1. Ag$_{4}$Sc in I4/m: ML-DFT-r2SCAN K$_{0}$ 101 GPa